Machine-learning estimates, not calculations

Formula  Functional  Remark  Work of separation [J/m²]
film of TaN(101̄0) [P6̄m2] on orthorhombic SrZrO₃(010)  surrogate r2SCAN+rVV10  this method failed a lab check: work of separation  1.87
film of tetragonal TiSb₂(101) on monoclinic LaTaO₄(100)  surrogate r2SCAN+rVV10  this method failed a lab check: work of separation  0.93
Na(110) on Bi2O3(−101) (bismite structure)  surrogate r2SCAN+rVV10  this method failed a lab check: a work of adhesion's change between two substrates  0.77
film of MAX-phase Zr₂InN(0001) on half-Heusler ZrCoBi(110)  surrogate r2SCAN+rVV10  this method failed a lab check: work of separation  3.15
film of cubic LaSe(100) on tetragonal CrO₂(100)  surrogate r2SCAN+rVV10  -  2.87
Fm-3m NbN(100) on Pm-3m YAg(100)  surrogate r2SCAN+rVV10  -  2.87
film of orthorhombic ScSi(001) on tetragonal PtS(110)  surrogate r2SCAN+rVV10  this method failed a lab check: work of separation  3.24
film of orthorhombic GeS(001) on trigonal Li₂CeP₂(0001)  surrogate r2SCAN+rVV10  -  0.34
film of delafossite PtCoO₂(011̄2) on fcc Cu(111)  surrogate r2SCAN+rVV10  -  2.26
film of CuAu-type NbIr(101) on hexagonal Nb₂AlC(101̄0)  surrogate r2SCAN+rVV10  -  2.98
film of cubic SiGe(110) on monoclinic Pb₂O₃(100)  surrogate r2SCAN+rVV10  -  2.2
film of wolframite-type ZnWO₄(110) on tetragonal CuInSe₂(101)  surrogate r2SCAN+rVV10  -  0.7
Fm-3m Th(111) on Cmcm TiSi2(021)  surrogate r2SCAN+rVV10  -  2.85
film of β-DyH₂(111) on monoclinic SrSiO₃(101̄)  surrogate r2SCAN+rVV10  this method failed a lab check: work of separation  0.83
film of cubic LaSn₃(111) on cubic Ge(111)  surrogate r2SCAN+rVV10  this method failed a lab check: work of separation  1.79
film of hexagonal Be(101̄0) on hexagonal AuSn(0001)  surrogate r2SCAN+rVV10  -  2.54
film of hexagonal CrSi₂(101̄0) on cubic GaSb(110)  surrogate r2SCAN+rVV10  -  1.97
P63/mmc Ti(0001) on Pm-3m Ba3SnO(100)  surrogate r2SCAN+rVV10  -  2
brookite-structured TiO₂(110) covered by Os(0001)  surrogate r2SCAN+rVV10  this method failed a lab check: a work of adhesion's change between two substrates  1.31
AlPO₄(101̄2) covered by Mg(0001)  surrogate r2SCAN+rVV10  this method failed a lab check: a work of adhesion's change between two substrates  0.69
film of cubic LaTe(100) on anti-K2NiF4-type Ca₄P₂O(001)  surrogate r2SCAN+rVV10  this method failed a lab check: work of separation  1.2
Pm-3n Mo3Ge(100) on I4/mmm Sr3Ti2O7(001)  surrogate r2SCAN+rVV10  this method failed a lab check: work of separation  1.5
film of B32 LiGa(111) on cubic Sc₃InN(111)  surrogate r2SCAN+rVV10  -  1.63
K(110) on LaInO3(001) (orthorhombic perovskite structure)  surrogate r2SCAN+rVV10  this method failed a lab check: a work of adhesion's change between two substrates  1.04